{"formula": "a-La–Al–Y–O–N (24.9 at.% La, 17.4 at.% Al, 1.3 at.% Y, 38.3 at.% O and 18 at.% N)", "xc": "ML-DFT-r2SCAN", "remark": "a learned potential made the glass", "estimated E_gap (incl. tail states) [eV]": 2.64}